Rough figures, taken from calculations and perturbed at random

## monoclinic Ga2O3, Al in place of one Ga atom paired with a S atom occupying an O site
approximate HSE06 results
remark: the host may rearrange around Al_Ga–S_O(+4); S_O(+4) may not be converged; the host may rearrange around S_O(+4)
complex binding energy for total charge +4: 0.14 eV

## α-quartz SiO2, Zr atom occupying a Si site beside Mg at a Si site
approximate HSE06 results
remark: Mg_Si–Zr_Si(0) has rearranged away from the named sites; the host may rearrange around Mg_Si–Zr_Si(0); the host may rearrange around Mg_Si(0)
binding energy (positive if they attract) (Mg_Si(0) + Zr_Si(0) → Mg_Si–Zr_Si(0)): 1.98 eV

## hafnon, HfSiO4, La on Hf's site next to N on O's site
approximate HSE06 results
remark: the host may rearrange around La_Hf–N_O(+3)
binding energy for La_Hf(-1) + N_O(+4) → La_Hf–N_O(+3): 1.47 eV

## bixbyite Y2O3, 1NN complex of the Si_Y substitutional defect with Si at a site normally held by Y
approximate HSE06 results
remark: the host may rearrange around Si_Y–Si_Y(+4)
complex binding energy, Si_Y(+2) + Si_Y(+2) → Si_Y–Si_Y(+4): 0.58 eV

## wurtzite AlN [P63mc], complex of a single Ga atom replacing Al and the Sc-on-Al substitution at nearest-neighbour separation
approximate HSE06 results
binding energy for all-neutral constituents: -0.14 eV

## monoclinic ZrO2, 1NN complex of Ta at a site normally held by Zr with substitutional Cl on the O site
approximate HSE06 results
complex binding energy, Cl_O(0) + Ta_Zr(0) → Cl_O–Ta_Zr(0): 0.64 eV

## α-Al2O3, 1NN complex of one La atom in place of a host Al atom with a vacancy left by a missing O atom
approximate HSE06 results
binding energy associated with La_Al(0) + v_O(-2) → La_Al–v_O(-2): 1.98 eV

## bulk 2H-MoS2, complex of C in place of one S atom and C on the S site
approximate HSE06 results
binding energy (positive if they attract) (C_S(-1) + C_S(-1) → C_S–C_S(-2)): 0.66 eV

## 4H-SiC [P63mc], B on C's site next to a vacancy of Si
approximate HSE06 results
remark: B_C–v_Si(-1) can rearrange into a lower defect; B_C–v_Si can rearrange into a lower defect; v_Si can rearrange into a lower defect
energy lowering upon pairing, B_C(-1) + v_Si(0) → B_C–v_Si(-1): 1.51 eV

## zinc-blende SiGe [F-43m], P on Ge's site next to a vacancy of Si, an ordered alloy
approximate HSE06 results
binding energy (Fermi level at the conduction band's bottom): 1.85 eV

## wurtzite GaN [P63mc], Sc_Ga substitutional defect paired with the Zn_Ga substitutional defect at nearest-neighbour distance
approximate HSE06 results
binding energy (attraction positive) for Sc_Ga(0) + Zn_Ga(0) → Sc_Ga–Zn_Ga(0): 0.16 eV

## wurtzite ZnO, nearest-neighbour pair of an empty O lattice site and a single N atom replacing O
approximate HSE06 results
binding energy (positive if they attract) (N_O(0) + v_O(+2) → N_O–v_O(+2)): 0.22 eV